formula, theory, n-type barrier height [eV]
RuAl(110) coating on ZnO(10−10), ML-r2SCAN+rVV10 with HSE06 band edges, -0.01
Cd(0001) coating on LiF(001), ML-r2SCAN+rVV10 with HSE06 band edges, 5.93
Tl(0001) coating on LiF(110), ML-r2SCAN+rVV10 with HSE06 band edges, 5.68
Cu3Au(111) on Hf-ended SrHfO3(101) (orthorhombic perovskite structure), ML-r2SCAN+rVV10 with HSE06 band edges, 2.77
Mo(110) coating on Li₂O(111), ML-r2SCAN+rVV10 with HSE06 band edges, 4.78
Ir(111) coating on NaCl(110), ML-r2SCAN+rVV10 with HSE06 band edges, 3.23
Mo(110) on SnO2(100) (rutile structure), ML-r2SCAN+rVV10 with HSE06 band edges, -0.50
V(110) coating on MgSiN₂(010), ML-r2SCAN+rVV10 with HSE06 band edges, 2.39
Ni(111) coating on SnO₂(101), ML-r2SCAN+rVV10 with HSE06 band edges, 0.05
Al(001) coating on LaPO₄(010), ML-r2SCAN+rVV10 with HSE06 band edges, 2.94
Cr(110) coating on GaPO₄(01−12), ML-r2SCAN+rVV10 with HSE06 band edges, 2.49
V(110) on YF3(111) (β-YF3 structure), ML-r2SCAN+rVV10 with HSE06 band edges, 3.40
TiN(001) coating on La-ended La₂SiO₅(010), ML-r2SCAN+rVV10 with HSE06 band edges, 1.43
Na(110) coating on brookite-structured TiO₂(001), ML-r2SCAN+rVV10 with HSE06 band edges, 0.17
Cu₃Au(111) coating on CaF₂(110), ML-r2SCAN+rVV10 with HSE06 band edges, 4.62
CuPd(110) on LiTaO3(11−20) (lithium niobate structure), ML-r2SCAN+rVV10 with HSE06 band edges, 1.70